Machine-learning estimates, not calculations

We ran ML-predicted r²SCAN+rVV10 on W(110) on a TiB(210) substrate (remark: this method has passed no lab check, and failed one on pairs that react) and found that its W_sep is 5.01 J/m^2.
When Pm-3n Nb3Te(110) on Fm-3m MgO(100) is calculated with ML-predicted r²SCAN+rVV10 (remark: this method failed a lab check: work of separation), the W_sep is 1.41 J/m^2.
We ran ML-predicted r²SCAN+rVV10 on the ThTe(110)/Hf(10-11) interface and found that its W_sep is 2.38 J/m^2.
We ran ML-predicted r²SCAN+rVV10 on Ru(0001) on Ti2N(110) (anti-rutile structure) (remark: this method has passed no lab check, and failed one on pairs that react) and found that its W_sep is 3.95 J/m^2.
When the Nb2B3(111)/MgBr2(0001) interface is calculated with ML-predicted r²SCAN+rVV10 (remark: this method failed a lab check: work of separation), the W_sep is 0.39 J/m^2.
We ran ML-predicted r²SCAN+rVV10 on the Ru(10-10)/CuAu3(100) interface and found that its W_sep is 3.93 J/m^2.
When Al(111) on an YVO4(100) substrate is calculated with ML-predicted r²SCAN+rVV10 (remark: this method failed a lab check: a work of adhesion's change between two substrates), the W_sep is 0.86 J/m^2.
When the Pt2Si(101)/Zr2Ni(110) interface is calculated with ML-predicted r²SCAN+rVV10, the W_sep is 4.12 J/m^2.
When I-42m V3S(110) on P4/nmm BaZrN2(001) is calculated with ML-predicted r²SCAN+rVV10 (remark: this method failed a lab check: work of separation), the W_sep is 1.54 J/m^2.
When P63/mmc SrIn2P2(0001) on P-3m1 TiS2(0001) is calculated with ML-predicted r²SCAN+rVV10, the W_sep is 1.22 J/m^2.
We ran ML-predicted r²SCAN+rVV10 on P-3m1 Pr2O3(0001) on R-3m Ba2PCl(10-14) and found that its W_sep is 0.79 J/m^2.
We ran ML-predicted r²SCAN+rVV10 on Ta(110) on a NiSi2(110) substrate (remark: this method has passed no lab check, and failed one on pairs that react) and found that its W_sep is 4.09 J/m^2.
We ran ML-predicted r²SCAN+rVV10 on Pnma Ru2Si(100) on Fm-3m Al(100) and found that its W_sep is 4.79 J/m^2.
We ran ML-predicted r²SCAN+rVV10 on the Cu3Sn(001)/La2O2Se(01-11) interface (remark: this method failed a lab check: work of separation) and found that its W_sep is 0.67 J/m^2.
When Zn(0001) on YVO4(100) (zircon structure) is calculated with ML-predicted r²SCAN+rVV10 (remark: this method failed a lab check: a work of adhesion's change between two substrates), the W_sep is 0.47 J/m^2.
We ran ML-predicted r²SCAN+rVV10 on the Cu3Al(001)/Fe4N(100) interface and found that its W_sep is 3.48 J/m^2.
When the V8N(110)/AlInAs2(100) [zincblende (110)] interface is calculated with ML-predicted r²SCAN+rVV10 (remark: this method failed a lab check: work of separation), the W_sep is 2.87 J/m^2.
When the Sr2NBr(10-14)/As2Se3(010) interface is calculated with ML-predicted r²SCAN+rVV10, the W_sep is 0.54 J/m^2.
We ran ML-predicted r²SCAN+rVV10 on the TaSi2(10-10)/Na2PtO2(001) interface (remark: this method failed a lab check: work of separation) and found that its W_sep is 1.73 J/m^2.
When Sn(100) on a Sn-terminated Zr2SnC(0001) substrate is calculated with ML-predicted r²SCAN+rVV10 (remark: this method has passed no lab check, and failed one on pairs that react), the W_sep is 1.52 J/m^2.
We ran ML-predicted r²SCAN+rVV10 on the NbRu(101)/NbPd3(101) interface and found that its W_sep is 4.99 J/m^2.
We ran ML-predicted r²SCAN+rVV10 on the hexagonal La(0001)/NaI(100) interface (remark: this method failed a lab check: work of separation) and found that its W_sep is 0.45 J/m^2.
We ran ML-predicted r²SCAN+rVV10 on the monoclinic MoO2(10-1)/B6O(0001) interface (remark: this method failed a lab check: work of separation) and found that its W_sep is 4.07 J/m^2.
We ran ML-predicted r²SCAN+rVV10 on Pm-3n Nb3Au(100) on Cmc21 Ca3Ti2O7(110) (remark: this method failed a lab check: work of separation) and found that its W_sep is 2.09 J/m^2.